A machine-learned model estimated all of the following values to approximate the stated functional; they are not calculations or measurements. Some random noise has been added.

The ML-predicted DFT-r2SCAN number for the impurity-modified work of separation of the Fe (110)/BaO-terminated BaSnO3 (001) stack with Cl at 1/2 monolayer coverage between the layers (remark: not checked against measurements) is 0.1 J m-2.
The ML-predicted DFT-r2SCAN result for the impurity-modified work of separation of Pb (001) deposited over 1.3e15 atoms/cm² of Cl on TaN-terminated ε-TaN-type TaN (11-21) (remark: not checked against measurements) is about 1.3 J m-2.
The predicted work of adhesion (energy per area to part the interface into relaxed surfaces, leaving the impurity where the energy is lower) for an interface holding 13.1 H atoms per square nanometre between Pd (001) and PdCoO2 (01-12) (remark: not checked against measurements), using ML-predicted DFT-r2SCAN, is 0.88 J m-2.
Within the ML-predicted DFT-r2SCAN approximation, the impurity-modified work of separation for MgO (001) coated with Au (001), with S impurities at 1.3e15 cm⁻² at the boundary (remark: not checked against measurements) takes the value 0.3 J m-2.
Property: relaxed work of separation (cost per unit area of detaching the film, with the impurity on the more favourable face); system: a film of Al (001) on HfSi2 (111) with 3.9 atoms/nm² of N at the interface (remark: this method has passed no lab check, and failed one on pairs that react); ML-predicted r2SCAN+rVV10 value: 1.9 J m-2.
The ML-predicted DFT-r2SCAN data give the separation energy per unit area (after relaxation, impurity kept on the side that minimizes the energy) for a layer of Au (111) on a substrate of Ta2Si (112) with 8.0 H atoms per square nanometre sandwiched between them (remark: not checked against measurements) as 1.8 J m-2.
If ML-predicted DFT-r2SCAN is used for WB (110) coated with Sn (100), with 4.5 atoms of Mg per square nanometre at the boundary (remark: not checked against measurements), the resulting impurity-modified work of separation is 1.2 J m-2.
Property: relaxed work of separation (cost per unit area of detaching the film, with the impurity on the more favourable face); system: the Fe (110)/Sn-terminated Zr2SnC (0001) junction incorporating Mn at a coverage of 0.71 ML (remark: this method has passed no lab check, and failed one on pairs that react); ML-predicted r2SCAN+rVV10 value: 3.5 J m-2.
For the interfacial work of separation (both surfaces relaxed, impurity retained by the one that binds it more strongly) of Pt (111) on Ni2B (101) with 10.5 H atoms per square nanometre where the two meet (remark: not checked against measurements), ML-predicted DFT-r2SCAN yields 2.3 J m-2.
Q: What is the ML-predicted DFT-r2SCAN work of separation for the Cu (001)/TiSi-terminated Ti5Si3 (0001) boundary decorated with an amount of O equivalent to 1/4 ML (remark: not checked against measurements)? A: about 1.2 J m-2.
We report the ML-predicted r2SCAN+rVV10 relaxed work of separation for the In (101)-on-Ti5Si3 (10-10) interface carrying 1 ML of B (remark: this method has passed no lab check, and failed one on pairs that react) as 1.35 J m-2.
Evaluating the work of separation (relaxed, with the impurity staying on whichever surface gives the lower energy) for the Al (111)/tetragonal zirconia-type HfO2 (101) boundary decorated with an amount of C equivalent to 0.86 ML (remark: this method failed a lab check: a work of adhesion's change between two substrates) with ML-predicted r2SCAN+rVV10 gives about 1.8 J m-2.
ML-predicted DFT-r2SCAN puts the work of adhesion (energy per area to part the interface into relaxed surfaces, leaving the impurity where the energy is lower) for a layer of Co (0001) on a substrate of YOF (0001) with 5.4 Al atoms per square nanometre sandwiched between them (remark: not checked against measurements) at 0.61 J m-2.
For the relaxed interfacial work of separation for the interface between Ag (001) and PdCoO2 (01-12) containing C at 12.8 atoms per nm² (remark: not checked against measurements), the ML-predicted DFT-r2SCAN value is 0.5 J m-2.
Density functional theory with ML-predicted DFT-r2SCAN puts the relaxed interfacial work of separation for Al3Sc (111) on Zr-terminated ZrB2 (0001) with 6.2e14 atoms/cm² of B where the two meet (remark: not checked against measurements) at about 3.2 J m-2.
The ML-predicted DFT-r2SCAN number for the relaxed interfacial work of separation of the interface between Mg (0001) and Mo2C (111) containing an amount of C equivalent to 1.08 ML (remark: not checked against measurements) is about 2.2 J m-2.
If ML-predicted r2SCAN+rVV10 is used for Fe (110) deposited over 9.7e14 atoms/cm² of C on ZnF2 (110) (remark: this method failed a lab check: a work of adhesion's change between two substrates), the resulting relaxed work of separation (cost per unit area of detaching the film, with the impurity on the more favourable face) is 1.20 J m-2.
